Predictions of a model fitted to DFT for real and hypothetical materials (not first-principles results)

ML-r2SCAN+rVV10 gives GaSi2AsH42C22 (P-1, no. 2) an E_coh per atom of 4.27 eV atom⁻¹.
ML-r2SCAN meta-GGA gives Be2PH (Pm, no. 6) a Frohlich coupling strength for holes of 0.46.